AlP₀.₃₇₅As₀.₆₂₅/AlP heterojunction, coherently strained to (001)-oriented GaAs; ML-HSE06+SOC (remark: this method failed a lab check); electron barrier from AlAs₀.₆₂₅P₀.₃₇₅ into AlP -0.26 eV
TaCoB2 [Pnma]; ML-DFT (r2SCAN); Drude plasma energy ħΩ_p 2.37 eV
Au₂Ba₅Se [C2/m], (001) surface; ML-DFT (r2SCAN); vacuum work function 2.45 eV
WZnF₆ [P6₃mc]; ML-r²SCAN+rVV10; formation energy -2.64 eV per atom
In₃LaNd₂Se₆ [C2/m]; ML-r²SCAN and r²SCAN+rVV10; optical permittivity ε_opt 8.4
Nb3Sb3Te10As [P-62m]; ML-DFT (r2SCAN); formation energy -0.32 eV per atom
Cu₁₃Mn₂ [P1], (111) surface; ML-DFT (r2SCAN); specific surface energy 1.59 J/m2
CuAl₂ in contact with Si(001); ML-r²SCAN with HSE06 band edges (remark: this method failed a lab check); electron injection barrier 0.53 eV
AgNi gate on ZrO₂; ML-DFT (r2SCAN) (remark: a learned potential made the glass; this method failed a lab check); gate electrode EWF 4.08 eV
InN [P63mc], In vacancy; ML-DFT (r2SCAN) (remark: further charges may be stable); transition level ε(0/1−) measured from the VBM 0.81 eV
Ba₃P₆O₆N₈ [P3̄], substitutional C impurity at the O site (CO); ML-r²SCAN with HSE06 band edges (remark: further charges may be stable); transition level ε(1+/0) measured from the VBM 1.43 eV
trigonal MgO₂H₂(0001) grown on monoclinic Ta₂Se₃(101̄); ML-r²SCAN+rVV10 (remark: this method failed a lab check); ideal work of separation 0.23 J/m2